Learned estimates of DFT results for materials that may not exist (not simulated directly)

ML-HSE06 + spin-orbit coupling run on interface of Ga₀.₁₈₇₅In₀.₈₁₂₅As with GaSb₀.₈₁₂₅As₀.₁₈₇₅, pseudomorphic on InP(001) (remark: this method failed a lab check) finished: ΔEc (GaAs₀.₁₈₇₅Sb₀.₈₁₂₅ relative to In₀.₈₁₂₅Ga₀.₁₈₇₅As) = 0.83 eV
ML-r2SCAN run on orthorhombic VNiO₂ (vanadium nickel oxide) (Pnma) finished: predicted electronic band gap = 0.00 eV
ML-r2SCAN run on orthorhombic La-Pd-Pt compound La₂PdPt₂ (Immm) finished: bulk elastic modulus = 103 GPa
ML-r2SCAN run on trigonal BaCa₂I₆ (barium calcium iodide) (P3̄1m), (0001) surface finished: γ_surf = 0.06 J/m²
ML-HSE06 run on zircon-type ZrSiO₄, Li_Zr (remark: further charges may be stable) finished: (-/0) defect level above the top of the valence band = 1.04 eV
ML-r²SCAN+rVV10 run on glassy 54.9La₂O₃–22.1P₂O₅–23SrO (mol%) (remark: a learned potential made the glass) finished: modulus of elasticity in tension = 67 GPa
ML-r²SCAN+rVV10 run on Cu2CrN4 (P-42m) (remark: without LO-TO splitting) finished: highest-frequency Γ mode without LO–TO splitting = 1310 cm^-1
ML-r²SCAN+rVV10 run on Au (001)/HfSi (111) (FeB type) interface (remark: this method failed a lab check) finished: interfacial cleavage energy = 2.86 J/m²
ML-r2SCAN run on glassy 33.3Ta₂O₅–30.6Sc₂O₃–21.3Al₂O₃–14.8SiO₂ (mol%) (remark: a learned potential made the glass) finished: ΔEf = -3.20 eV/atom
ML-r2SCAN run on triclinic Ir₃Ni₄CuV₂Sc₃(001) slab (P1̄) finished: γ_surf = 2.09 J/m²
ML-r²SCAN+rVV10 run on monoclinic C₆H₆CdN₈O₄(001) slab (C2/c) finished: ionization potential = 6.95 eV
ML-r2SCAN run on monoclinic Al-Mo-Au compound AlMo₄Au₇ (P2₁/m) finished: bulk elastic modulus = 173 GPa